Please note that all values here are machine-learned estimates of the indicated method's results, not actual calculations or measurements. Some random noise has been added.

ML-r2SCAN+rVV10 puts the relaxed work of separation (impurity left on the energetically preferred surface) for the Ru(0001)/TiO₂(110) (rutile type) junction incorporating 6.5e14 atoms/cm² of S (remark: this method failed a lab check: a work of adhesion's change between two substrates) at 0.62 J m-2.
Modelling As on Si's site next to Ca on Ge's site in zinc-blende SiGe (F-43m, an ordered alloy) with ML-HSE, one finds that the binding energy (neutral defects, energy cost of separating the pair) is about 1.5 eV.
For TiO₂(110) (rutile type) coated with Cu₃Au(111), with 7.3 atoms/nm² of N at the boundary (remark: not checked against measurements), the relaxed work of separation (impurity left on the energetically preferred surface) at the ML-r²SCAN level of theory is about 0.1 J m-2.
The ML-r²SCAN number for the interface segregation energy of Bi substituting for Ge sitting between the CaSi film and the Ge(110) surface (remark: an idealized interface) is -1.00 eV.
The predicted sequential binding energy (energy with which the preformed neutral cluster holds one further neutral interstitial) for a single Sn3V defect in Ge (germanium) after capturing a single Zr interstitial, using ML-HSE, is 1.71 eV.
Question: For the complex formed by Zn substituting for Ti and S in an interstitial position in rutile (TiO₂), what is the complex binding energy for neutral defects (positive means attraction) in ML-HSE? Answer: 3.86 eV.
Next is a substitutional Ga atom sitting between the Nb film and the Si(110) surface (remark: an idealized interface), where ML-r²SCAN puts the dopant segregation energy (best interface site relative to the semiconductor interior, negative if the interface is preferred) at -1.23 eV.
The ML-HSE number for the interstitial trapping energy (energy before capture minus energy after, neutral charge states throughout) of a vacant site bordered by four In in substitutional positions in silicon-I after capturing an extra Ag atom between lattice sites is about 2.1 eV.
According to ML-HSE, the binding energy (positive if they attract) (between neutral defects) for a Bi-on-Si substitution adjacent to the W interstitial in zincblende SiGe (F-43m, no. 216, alloy in an ordered configuration) equals -0.14 eV.
Our ML-r²SCAN estimate of the segregation energy per dopant atom for one vanadium atom in an interstitial position in the interfacial region of PtSn/Si(111) (remark: an idealized interface) is -1.2 eV.
